Predictions of a model fitted to DFT (not simulated directly):

| compound | space group | functional | remark | result |
|---|---|---|---|---|
| ZnCaMo2O8 | P1 | ML-DFT (r2SCAN) | - | largest longitudinal g 50 mV m/N |
| Ti5VCrBi | R3m | ML-DFT (r2SCAN) | - | resistivity times mean free path along worst axis 45.5 ×10⁻¹⁶ Ω m² |
| Ga(010) on FeB-type TiB(101) | - | ML-r²SCAN+rVV10 | this method failed a lab check | contact angle 3 degrees |
| Hf2Zr3Pd5O15 | P-3 | ML-DFT (r2SCAN) | - | elastic constant (C44) 57.2 GPa |